Estimates for ideal, clean interfaces

compound  method  W$_{sep}$ [J/m2]
cubic CoSi$_2$ (111) on a hexagonal LiPd (10$\bar{1}$1) substrate  ML-estimated r2SCAN+rVV10  2.77
Fm-3m Rb2Se(110) on I4mm Pb2ZrTiO6(100) [perovskite (110)]  ML-estimated r2SCAN+rVV10  0.94
rock-salt TbTe (100) on a TiSi$_2$ (001) [Cmcm] substrate  ML-estimated r2SCAN+rVV10  1.24
tetragonal Hf$_2$Si (001) on a tetragonal Ta$_4$N$_5$ (001) substrate  ML-estimated r2SCAN+rVV10  3.98
tetragonal ZrSiSe (001) on a cubic V$_3$Sb (110) substrate  ML-estimated r2SCAN+rVV10  2.15
CsCl-type ThTe (110) on a hexagonal Tc (0001) substrate  ML-estimated r2SCAN+rVV10  2.94
cubic PtSn$_2$ (110) on a Td-WTe$_2$ (001) substrate  ML-estimated r2SCAN+rVV10  0.38
ferroelectric orthorhombic ZrO$_2$ (210) on an orthorhombic Ge$_2$ON$_2$ (110) substrate  ML-estimated r2SCAN+rVV10  2.25
rhombohedral CuAlO$_2$ (01$\bar{1}$2) on a tetragonal Ba$_2$CaWO$_6$ (112) substrate  ML-estimated r2SCAN+rVV10  1.15
R-3 Mo3Te4(10-11) on I4/mcm W5Si3(100)  ML-estimated r2SCAN+rVV10  1.54
L12 NbRh$_3$ (110) on a hexagonal Ti$_2$AlC (0001) substrate  ML-estimated r2SCAN+rVV10  5.42
trigonal SiTe$_2$ (01$\bar{1}$1) on a hexagonal Ti (0001) substrate  ML-estimated r2SCAN+rVV10  3.19